Estimated by a model fitted to DFT

At the surrogate HSE06 level, the nearest-neighbour pair of the P_S substitutional defect and substitutional Ge on the Mo site in molybdenite (MoS2) (P63/mmc) (remark: shallow levels aren't counted) shows a E_C − ε(-2/-3) of 0.02 eV.
According to ML-HSE06 hybrid DFT, the complex formed by interstitial vanadium and aluminum at a substitutional site in carbon (C) (Fd-3m) (remark: shallow levels aren't counted) has a charge-state transition level (+1/0) referenced to the VBM of 3.01 eV.